Estimates for ideal, clean interfaces

[ML-estimated r²SCAN+rVV10] rhombohedral Ni₃C(101̄4)/cubic ZnS(110) junction (remark: this method failed a lab check: work of separation): work of separation = 2 J/m²
[ML-estimated r²SCAN+rVV10] cubic Mo₃Si(110)/cubic Lu₂Ti₂O₇(110) junction (remark: this method failed a lab check: work of separation): work of separation = 1.7 J/m²
[ML-estimated r²SCAN+rVV10] cubic YPt₂(110)/cubic HfB₁₂(100) junction: work of separation = 3.6 J/m²
[ML-estimated r²SCAN+rVV10] cubic BP(110)/rhombohedral BaTiO₃(112̄0) junction: work of separation = 1.6 J/m²